Bi4InPd2 (I4/mmm) was studied in ML-r²SCAN+rVV10, where its plasma frequency equals 5.1 eV. two-layer Re3Se4Br was studied in ML-r²SCAN+rVV10 (remark: this method failed a lab check), where its work of separation equals 0.33 J/m². a Ni contact to β-Ga2O3(010) was studied in ML-r2SCAN meta-GGA, where its interface energy equals 2.2 J/m². BaLiS3Y(130) (Cmcm) (from the bulk band edges) was studied in ML-HSE06 hybrid DFT, where its ionization potential equals 5.1 eV. I-42d CuBSe2(101) on C2/m AlNbO4(20-1) was studied in ML-r²SCAN+rVV10 with HSE06 band edges, where its valence offset (film less substrate) equals 2.5 eV. Within ML-r2SCAN meta-GGA, Au2SrZn (P4/mmm) is found to have a resistivity at 300 K of 19 μΩ cm. Within ML-r2SCAN meta-GGA, a-Si0.76Al0.16Ti0.08O1.021N0.599 (remark: a learned potential made the glass) is found to have a predicted gap with tail states of 2.1 eV. Within ML-r2SCAN meta-GGA, a Ni4B3 contact to AlSb(001) is found to have an interface energy of 0.9 J/m². Within ML-r2SCAN meta-GGA, PbPt3Sn5 (C2/c) is found to have a predicted band gap of 0.0 eV. Within ML-RPBE, Pd3Se2(11-23) (R32) is found to have an adsorption energy of H by RPBE of 0.2 eV. Within ML-RPBE, IrLa3O7(100) (Cmcm) is found to have an adsorption energy of CH3 by RPBE of 0.6 eV. Within ML-HSE06 hybrid DFT, a Ca_Sr center in Ag4Ba3S4Sr14Te15 (C2/m) (remark: further charges may be stable) is found to have a transition level above valence band (0/-1) of 2.2 eV. Ag3Fe3Ni2(10-12) (P63/mcm) was studied in an ML model of the study of adsorption in HSE06+D4 (starting from r²SCAN's structures), where its adsorption energy of H by HSE06+D4 equals -0.7 eV. Hg3La3S8SeSm (C2) was studied in ML-r2SCAN meta-GGA, where its hole mass equals 1.1 m_e. an YIr contact to β-Ga2O3(100) was studied in ML-r2SCAN meta-GGA, where its interface energy equals -2.9 J/m². Co3O14P4 (P21/c) was studied in ML-r²SCAN+U, where its bulk modulus equals 62 GPa.